# Neural-network predictions

[ML-r²SCAN] vanadium silicide V3Si2 (P4/mbm), (201) facet: work function φ = 4.61 eV
[ML-r²SCAN+rVV10 with HSE06 band edges] platinum digermanide (110) [Pnnm] contact on bismuth vanadate (010) [Pbcn] (remark: this method failed a lab check): n-SBH = 0.36 eV
[ML-r²SCAN+rVV10] palladium indium arsenide Pd3InAs3 (Pc): enthalpy of formation = -0.36 eV/atom
[ML-r²SCAN+U] magnesium calcium oxide MgCa4O10 (P-1): enthalpy of formation = -2.11 eV/atom
[ML-r²SCAN+rVV10] bilayer of NbCoTe2 (remark: this method failed a lab check): ideal work of separation = 0.372 J m-2
[ML-r²SCAN+rVV10] bilayer of Pb2O2Te5 (remark: this method failed a lab check): ideal work of separation = 0.361 J m-2
[ML-r²SCAN] terbium nitride TbN (Fm-3m): bulk modulus B = 171 GPa
[ML-r²SCAN] a-Al0.54Si0.4Sr0.06O0.96N0.473 (remark: a learned potential made the glass): energy of formation = -2.38 eV/atom
[ML-r²SCAN+rVV10 with HSE06 band edges] niobium thallium telluride NbTlTe4 (Cmc2_1), Sb replacing Te, in the growth limit that most favours this defect (remark: further charges may be stable): formation energy with the Fermi level at midgap = 0.63 eV
[ML-r²SCAN] molybdenum copper phosphide MoCuP2 (P6_3/mmc): enthalpy of formation = -0.38 eV/atom
[ML-r²SCAN] titanium selenide Ti3Se4 (Fd-3m): enthalpy of formation = -1.28 eV/atom
[an ML model of the study of adsorption in HSE06+D4 (starting from r²SCAN's structures)] PdPtZn intermetallic (Cmcm), (111) facet: ΔE_ads(OH) at the HSE06-D4 level = 0.23 eV